However they are worded, all statements below give machine-learned estimates of the named method's results, not calculations or measurements. Some random noise has been added.

The ML-r2SCAN+rVV10 functional places the work of separation for Ta2C(0001) covered first with a sheet density of 1.1e15 fluorine atoms per cm² and then with Cr(110) (remark: this method has passed no lab check, and failed one on pairs that react) at about 1.25 J/m^2.
ML-HSE06 hybrid DFT puts the binding energy of the complex (energy cost of separating the pair) for neutral pair from neutral constituents for Ca on Si's site next to Ta on Si's site in zinc-blende SiGe (F-43m, an ordered alloy) at 1.3 eV.
We report the ML-r2SCAN meta-GGA relaxed interfacial work of separation for the Al(111)/V-terminated VB2(0001) interface after the addition of nitrogen at 9.7 atoms per nm² (remark: not checked against measurements) as 3.0 J/m^2.
If you need the segregation energy (dopant energy at the best interface site minus that inside the semiconductor) for the Bi_Ge substitutional defect at the boundary between Ge(001) and a film of Ti5Ge3 (remark: an idealized interface), ML-r2SCAN meta-GGA gives about -1.53 eV.
The table lists the ML-r2SCAN meta-GGA best-site segregation energy (interface minus semiconductor interior) for interstitial copper placed at the V2C-on-Si(001) interface (remark: an idealized interface) as -1.7 eV.
With exchange and correlation described by ML-r2SCAN meta-GGA, the relaxed separation work for an overlayer of Al3Sc(111) on HfSi(210) with an amount of silicon equivalent to 0.44 ML at the buried interface (remark: not checked against measurements) is 1.8 J/m^2.
In the ML-r2SCAN meta-GGA description of an extra gold atom between lattice sites located at the Si(001)/BaSi boundary (remark: an idealized interface), the interfacial segregation energy is about -2.6 eV.
According to ML-HSE06 hybrid DFT, the interstitial detachment energy (cost of moving the added interstitial far from the cluster, all species neutral) for diamond cubic Si (Fd-3m) containing the Cu_i defect attached to the vacancy-dopant cluster C3V equals 3.32 eV.
ML-HSE06 hybrid DFT association energy for neutral pair from neutral constituents (positive = bound) for the (Mn(Sn)–V(Sn)) defect complex in rutile tin(IV) oxide: 2.06 eV.
The predicted complex binding energy (neutral defects, positive if bound) for Ca on Ge's site next to Li on Ge's site in diamond-cubic Ge (Fd-3m), using ML-HSE06 hybrid DFT, is 2.9 eV.
ML-HSE06 hybrid DFT puts the binding energy Eb for neutral defects (> 0 is attractive) for the P_Zn–Agᵢ center in B4 zinc monoxide at 0.9 eV.
Within the ML-r2SCAN meta-GGA approximation, the relaxed separation work for Ag(001) in contact with TiN(110) across an interface containing 4.0 atoms/nm² of magnesium (remark: not checked against measurements) takes the value 1.8 J/m^2.
The entry for a single fluorine interstitial at the buried interface of CaPb3-covered Si(001) (remark: an idealized interface) records the ML-r2SCAN meta-GGA minimum segregation energy (interface minus semiconductor interior, at the most favourable site) as about -3.2 eV.
System: a nearest-neighbor Sc_Si–Cl_i pair in hafnium(IV) silicate (No. 141); functional: ML-HSE06 hybrid DFT; binding energy for neutral pair from neutral constituents (energy released on pairing): 2.7 eV.
For substitutional Na on the Si site next to substitutional W on the Si site (Na_Si–W_Si) in sinoite (disilicon dinitride oxide), ML-HSE06 hybrid DFT gives the binding energy (positive if they attract) (between neutral defects) as 4.23 eV.
Q: What is the ML-r2SCAN meta-GGA interfacial work of separation for the La(111)/Ti-terminated TiB2(0001) junction incorporating hydrogen at 1.25 monolayer coverage (remark: not checked against measurements)? A: 1.5 J/m^2.
